Wherever a method is named below, the value is a machine-learned estimate of what it would give, not a calculation or measurement. Some random noise has been added.

Property: total neutral-cluster binding energy; system: the SSbV complex in diamond cubic Si; ML-predicted HSE value: about 4.4 eV.
In ML-predicted HSE, the pairing energy (neutral defects, positive if bound) associated with an Au–W defect pair (Au(i)–W(i)) in zincblende Si0.5Ge0.5 (compositionally ordered alloy) is 0.7 eV.
Applied to iron germanide (FeSi type) on germanium(110) with Ga on the Ge sublattice at the interface (remark: an idealized interface), ML-predicted r²SCAN gives the interface segregation energy (referenced to the dopant inside the semiconductor, negative if the best interface site attracts it) as -0.18 eV.
Applied to Al on Ga's site next to Zr on Ga's site in wurtzite GaN (P63mc), ML-predicted HSE gives the binding energy (positive if they attract) (between neutral defects) as about 0.9 eV.
With exchange and correlation described by ML-predicted r2SCAN+rVV10, the work of separation after relaxation for cobalt(0001) on disilicon dinitride oxide (110) (sinoite type) with 13.2 atoms of Cl per square nanometre between them (remark: this method failed its lab check) is about 1.24 J m-2.
Density functional theory with ML-predicted HSE puts the binding energy (positive if they attract) (between neutral defects) for a Cd–Ru defect pair (Cd_Si–Ru_N) in sinoite (disilicon dinitride oxide) at 3.0 eV.
Property: binding energy (positive if they attract) (between neutral defects); system: the Nb_Si–Vac_Si complex in zinc-blende SiGe (F-43m, cubic, an ordered alloy); ML-predicted HSE value: 2.5 eV.
If ML-predicted r²SCAN is used for an interface between iron tetraboride (relaxed from COD 1512396) and silicon(110) containing one P atom in place of a host Si atom (remark: an idealized interface), the resulting segregation energy (negative when the best interface site is more stable than a site inside the semiconductor) is about -1.4 eV.
The entry for a vacancy with two Mg and one C on neighbouring lattice sites in diamond cubic Si (Fd-3m) records the ML-predicted HSE overall cluster binding energy (all species neutral, positive when more stable than the fully separated parts) as 4.2 eV.
Note that the ML-predicted r²SCAN best-site segregation energy for the Te-on-Si substitution located at the SiGe(110)/PtGa₂ boundary (remark: an idealized interface) is -2.04 eV.
Next is interstitial Ti next to interstitial W in hexagonal La2O3 (P-3m1), where ML-predicted HSE puts the binding energy Eb for neutral defects (positive = bound) at 1.6 eV.
